- Mo3Ge deposited on AlN(0001): ML-r2SCAN interface energy 2.6 J/m²
- Ta3Au deposited on c-BN(110): ML-r2SCAN interface energy 3.5 J/m²
- ZrPt3 deposited on InAlAs2(110): ML-r2SCAN interface energy 0.8 J/m²
- LaNi3 deposited on AlN(0001): ML-r2SCAN interface energy 1.4 J/m²